Output of a DFT surrogate for possibly hypothetical materials.

formula; method; remark; result
junction between GaAs0.5625P0.4375 and In0.5625Al0.4375P, (001) orientation, at the in-plane lattice constant of In0.0625Al0.9375P; ML-HSE06 with spin–orbit coupling; this method failed a lab check; barrier height for electrons going from GaAs0.5625P0.4375 to In0.5625Al0.4375P -0.39 eV
junction between In0.0625Al0.5Ga0.4375Sb and Al0.375Ga0.625Sb, (001) orientation, at the in-plane lattice constant of GaSb; ML-HSE06 with spin–orbit coupling; this method failed a lab check; barrier height for electrons going from In0.0625Al0.5Ga0.4375Sb to Al0.375Ga0.625Sb -0.08 eV
junction between ZnTe and ZnSe0.1875Te0.8125, (110) orientation, at the in-plane lattice constant of CdTe; ML-HSE06 with spin–orbit coupling; this method failed a lab check; barrier height for electrons going from ZnTe to ZnSe0.1875Te0.8125 -0.27 eV
In0.3125Ga0.6875As/CdS on GaAs(001); ML-HSE06 with spin–orbit coupling; this method failed a lab check; barrier height for electrons going from In0.3125Ga0.6875As to CdS -0.27 eV
junction between Zn0.4375Cd0.5625Se and Al0.625Ga0.375As0.5Sb0.5, (001) orientation, at the in-plane lattice constant of InAs; ML-HSE06 with spin–orbit coupling; this method failed a lab check; barrier height for electrons going from Zn0.4375Cd0.5625Se to Al0.625Ga0.375As0.5Sb0.5 0.76 eV
junction between In0.4375Ga0.5625As0.4375Sb0.5625 and In0.625Al0.375P0.6875Sb0.3125, (001) orientation, at the in-plane lattice constant of InAs; ML-HSE06 with spin–orbit coupling; this method failed a lab check; barrier height for electrons going from In0.4375Ga0.5625As0.4375Sb0.5625 to In0.625Al0.375P0.6875Sb0.3125 0.43 eV
MgS0.1875Se0.8125/In0.625Ga0.375As0.5Sb0.5 on In0.875Ga0.125As(001); ML-HSE06 with spin–orbit coupling; this method failed a lab check; barrier height for electrons going from MgS0.1875Se0.8125 to In0.625Ga0.375As0.5Sb0.5 -0.90 eV
junction between In0.625Ga0.375P and In0.5625Al0.4375P, (001) orientation, at the in-plane lattice constant of InP; ML-HSE06 with spin–orbit coupling; this method failed a lab check; barrier height for electrons going from In0.625Ga0.375P to In0.5625Al0.4375P 0.30 eV
junction between InAs and Al0.5Ga0.5As0.4375Sb0.5625, (001) orientation, at the in-plane lattice constant of ZnTe; ML-HSE06 with spin–orbit coupling; this method failed a lab check; barrier height for electrons going from InAs to Al0.5Ga0.5As0.4375Sb0.5625 1.06 eV
junction between CdS0.375Se0.625 and InAs, (001) orientation, at the in-plane lattice constant of AlAs0.3125Sb0.6875; ML-HSE06 with spin–orbit coupling; this method failed a lab check; barrier height for electrons going from CdS0.375Se0.625 to InAs -0.27 eV
ZnO/In0.3125Ga0.6875As on GaN(10−10); ML-HSE06 with spin–orbit coupling; this method failed a lab check; barrier height for electrons going from ZnO to In0.3125Ga0.6875As -0.14 eV
junction between In0.5Ga0.5As0.25P0.75 and Zn0.25Cd0.3125Mg0.4375Se, (001) orientation, at the in-plane lattice constant of InP; ML-HSE06 with spin–orbit coupling; this method failed a lab check; barrier height for electrons going from In0.5Ga0.5As0.25P0.75 to Zn0.25Cd0.3125Mg0.4375Se 0.20 eV
junction between In0.5Ga0.5As0.0625Sb0.9375 and In0.875Ga0.125As0.9375P0.0625, (001) orientation, at the in-plane lattice constant of InP; ML-HSE06 with spin–orbit coupling; this method failed a lab check; barrier height for electrons going from In0.5Ga0.5As0.0625Sb0.9375 to In0.875Ga0.125As0.9375P0.0625 -0.71 eV
In0.3125Al0.6875As0.3125P0.6875/Al0.9375Ga0.0625As on GaAs(110); ML-HSE06 with spin–orbit coupling; this method failed a lab check; barrier height for electrons going from In0.3125Al0.6875As0.3125P0.6875 to Al0.9375Ga0.0625As 0.06 eV
junction between Hg0.125Mg0.875S0.75Te0.25 and InAs, (001) orientation, at the in-plane lattice constant of InAs; ML-HSE06 with spin–orbit coupling; this method failed a lab check; barrier height for electrons going from Hg0.125Mg0.875S0.75Te0.25 to InAs -0.99 eV
junction between Zn0.75Mg0.25S0.4375Te0.5625 and In0.375Ga0.625As0.4375Sb0.5625, (001) orientation, at the in-plane lattice constant of In0.5Al0.5As; ML-HSE06 with spin–orbit coupling; this method failed a lab check; barrier height for electrons going from Zn0.75Mg0.25S0.4375Te0.5625 to In0.375Ga0.625As0.4375Sb0.5625 -0.62 eV
In0.6875Ga0.3125As0.25P0.75/In0.9375Ga0.0625As on InP(001); ML-HSE06 with spin–orbit coupling; this method failed a lab check; barrier height for electrons going from In0.6875Ga0.3125As0.25P0.75 to In0.9375Ga0.0625As -0.43 eV
junction between ZnO and Al0.25Ga0.75N, (10−10) orientation, at the in-plane lattice constant of ZnO; ML-HSE06 with spin–orbit coupling; this method failed a lab check; barrier height for electrons going from ZnO to Al0.25Ga0.75N 0.53 eV
GaSb/In0.75Al0.25As0.6875P0.3125 on Zn0.0625Mg0.9375Se(001); ML-HSE06 with spin–orbit coupling; this method failed a lab check; barrier height for electrons going from GaSb to In0.75Al0.25As0.6875P0.3125 -0.55 eV
junction between Hg0.4375Cd0.5625S and AlSb, (001) orientation, at the in-plane lattice constant of GaSb; ML-HSE06 with spin–orbit coupling; this method failed a lab check; barrier height for electrons going from Hg0.4375Cd0.5625S to AlSb 1.50 eV
junction between GaAs0.9375P0.0625 and In0.3125Ga0.6875P, (001) orientation, at the in-plane lattice constant of InP; ML-HSE06 with spin–orbit coupling; this method failed a lab check; barrier height for electrons going from GaAs0.9375P0.0625 to In0.3125Ga0.6875P 0.29 eV
junction between In0.3125Ga0.6875Sb and In0.75Al0.25As, (001) orientation, at the in-plane lattice constant of InP; ML-HSE06 with spin–orbit coupling; this method failed a lab check; barrier height for electrons going from In0.3125Ga0.6875Sb to In0.75Al0.25As -0.51 eV
Al0.75Ga0.25As0.5P0.5/GaAs0.4375P0.5625 on In0.3125Al0.6875P(110); ML-HSE06 with spin–orbit coupling; this method failed a lab check; barrier height for electrons going from Al0.75Ga0.25As0.5P0.5 to GaAs0.4375P0.5625 0.27 eV
Zn0.25Mg0.75S/In0.4375Al0.5625As0.375P0.625 on In0.5625Al0.4375As(110); ML-HSE06 with spin–orbit coupling; this method failed a lab check; barrier height for electrons going from Zn0.25Mg0.75S to In0.4375Al0.5625As0.375P0.625 -0.07 eV